Machine-learning estimates, not calculations

When the orthorhombic LaYO3(100)/orthorhombic Zn2SnO4(100) [spinel (110)] interface is calculated with ML-r²SCAN+rVV10, the ideal work of separation (W_sep) is 1.84 J/m^2.